According to ML-HSE06, Y2CH2 [P-3m1, no. 164] has an estimated band gap of 0.00 eV.

At the ML-HSE06 level, La3ThO6I [C2/m, no. 12] shows an estimated band gap of 4.29 eV.

According to ML-HSE06, Al2SiSe [P4/mnc] has an estimated band gap of 1.25 eV.

At the ML-evGW0 level, Zn5BeTe4Br4 [P-42m, no. 111] shows an estimated band gap of 3.49 eV.

According to ML-DD-RSH-CAM with spin-orbit coupling, ScTlP2C12S24 [P21, no. 4] has an estimated band gap of 3.54 eV.

At the ML-HSE06 level, NdGdSb10O24 [C2/c, no. 15] (remark: 4f levels left out) shows an estimated band gap of 3.97 eV.

At the ML-HSE06 level, SnTaS4 [C2/m, no. 12] shows an estimated band gap of 0.00 eV.

At the ML-HSE06 level, H2Ca(CO3)2 [R-3m] shows an estimated band gap of 6.80 eV.

At the ML-HSE06 level, Be3SSe2 [Imm2] shows an estimated band gap of 3.45 eV.

According to ML-HSEsol, NaBi [P21/c, no. 14] has an estimated band gap of 0.44 eV.

At the ML-HSE06 level, Li3Sb [P63/mmc, no. 194] shows an estimated band gap of 1.03 eV.

According to ML-HSE06, KIrIO6 [P312] has an estimated band gap of 1.65 eV.